Estimated by a model fitted to DFT

Task: estimate the ML-estimated r2SCAN+rVV10 result for Cmcm Hf3AlN(001) on Fm-3m Mg2Si(110) (remark: this method failed a lab check: work of separation).
Answer: work of separation 2.06 J/m²

Task: estimate the ML-estimated r2SCAN+rVV10 result for P4/nmm CuMnAs(001) on Ibam Ti6Ge5(010).
Answer: work of separation 3.02 J/m²

Task: estimate the ML-estimated r2SCAN+rVV10 result for P2<sub>1</sub>/c Pd<sub>7</sub>Se<sub>2</sub>(100) on top of C2/c Ta<sub>2</sub>O<sub>5</sub>(100) (remark: this method failed a lab check: work of separation).
Answer: work of separation 0.84 J/m²

Q: What does ML-estimated r2SCAN+rVV10 give for Fm-3m Co2FeAl(110) on P42/mnm GeO2(100) (remark: this method failed a lab check: work of separation)?
A: The work of separation is 1.45 J/m².

Q: What does ML-estimated r2SCAN+rVV10 give for P6<sub>3</sub>/mmc Mg(0001) on top of P-6m2 GaSe(0001) (remark: this method failed a lab check: work of separation)?
A: The work of separation is 0.28 J/m².

Task: estimate the ML-estimated r2SCAN+rVV10 result for I-4 ZnIn<sub>2</sub>Se<sub>4</sub>(100) on top of I4/mmm K<sub>2</sub>MgH<sub>4</sub>(001).
Answer: work of separation 0.2 J/m²

Q: What does ML-estimated r2SCAN+rVV10 give for Fd-3m MgIn<sub>2</sub>S<sub>4</sub>(100) on top of I4<sub>1</sub>/a BaMoO<sub>4</sub>(112)?
A: The work of separation is 0.62 J/m².

Q: What does ML-estimated r2SCAN+rVV10 give for Fm-3m BaS(100) on top of Pnma BiCuS<sub>2</sub>(001)?
A: The work of separation is 0.56 J/m².